Within ML-r2SCAN+U and HSE06, Ti3O2(BO3) (Fmmm) is found to have a maximum polar LO phonon wavenumber of 1203 cm-1.